Surrogate-model predictions

a titanium monoselenide (10-10)/tantalum disilicide (0001) junction was studied in ML-estimated r2SCAN+rVV10, where its ideal work of separation equals 2.12 J m-2.

Within ML-estimated r2SCAN+rVV10, a cubic carbon(110)/magnesium hydride (100) junction is found to have an ideal work of separation of 3.82 J m-2.

a Pd<sub>7</sub>Se<sub>2</sub>(100)/zinc oxide (10-10) junction was studied in ML-estimated r2SCAN+rVV10 (remark: this method failed a lab check: work of separation), where its ideal work of separation equals 1.38 J m-2.

Within ML-estimated r2SCAN+rVV10, R-3m Bi(0001) on Fm-3m CdF2(110) (remark: this method failed a lab check: work of separation) is found to have an ideal work of separation of 0.5 J m-2.

Within ML-estimated r2SCAN+rVV10, the titanium carbide (001)–niobium(110) interface (remark: this method has passed no lab check, and failed one on pairs that react) is found to have an ideal work of separation of 3.76 J m-2.

I4/mmm NbPd3(001) on Fm-3m RbCl(110) was studied in ML-estimated r2SCAN+rVV10 (remark: this method failed a lab check: work of separation), where its ideal work of separation equals 0.63 J m-2.

Within ML-estimated r2SCAN+rVV10, Ta(110) on V-ended V3Si(111) (A15 structure) (remark: this method has passed no lab check, and failed one on pairs that react) is found to have an ideal work of separation of 4.62 J m-2.

Within ML-estimated r2SCAN+rVV10, Fm-3m KCl(110) on R-3m B(10-11) is found to have an ideal work of separation of 1.03 J m-2.

a titanium diselenide (0001)/nickel(100) junction was studied in ML-estimated r2SCAN+rVV10, where its ideal work of separation equals 1.79 J m-2.

Within ML-estimated r2SCAN+rVV10, a nickel(II) sulfide (11-20)/zirconium monogermanide (010) junction is found to have an ideal work of separation of 2.14 J m-2.

Within ML-estimated r2SCAN+rVV10, a niobium arsenide (001)/ruthenium(0001) junction is found to have an ideal work of separation of 5.32 J m-2.

Pnma GdScO3(100) on Pnma LaFeO3(100) was studied in ML-estimated r2SCAN+rVV10, where its ideal work of separation equals 3.08 J m-2.